ML-r2SCAN meta-GGA gives orthorhombic Dy4Cl2O9 (space group Pbcn) an electronic dielectric permittivity ε_el (r2SCAN meta-GGA) of 3.7.
ML-HSE06 hybrid DFT gives monoclinic La2ScNbO7 (space group Cm) a high-frequency dielectric constant ε_∞ of 4.3.
ML-HSE06 hybrid DFT gives tetragonal Hf11SnN16 (space group P-4) a high-frequency dielectric constant ε_∞ of 8.
ML-HSE06 hybrid DFT predicts that triclinic Y4Hf3O12 (space group P-1) has a high-frequency dielectric constant ε_∞ of 3.8.
ML-r2SCAN+U and HSE06 gives monoclinic Sr3MnO5 (space group P21/m) a high-frequency dielectric constant ε_∞ of 4.0.
ML-HSE06 hybrid DFT predicts that monoclinic KMgSbTe3 (space group P21/m) has a high-frequency dielectric constant ε_∞ of 8.
ML-HSE06 hybrid DFT gives orthorhombic CsAu2Cl3 (space group Cmcm) a high-frequency dielectric constant ε_∞ of 3.4.
ML-HSE06 hybrid DFT gives Ba2CaCuCr2H14 (space group C2/c) a high-frequency dielectric constant ε_∞ of 4.1.
ML-r2SCAN meta-GGA predicts that Rb4TeSe (space group Cc) has an electronic dielectric permittivity ε_el (r2SCAN meta-GGA) of 3.3.
ML-r2SCAN meta-GGA predicts that tetragonal Ag2FeBO4 (space group I-4) has a high-frequency dielectric constant ε_∞ of 5.6.
ML-HSE06 hybrid DFT predicts that Cs2RbReO5 (space group Fmm2) has a high-frequency dielectric constant ε_∞ of 2.9.
ML-r2SCAN and PBEsol+U gives La6MnPd2S14 (space group P3) a high-frequency dielectric constant ε_∞ of 11.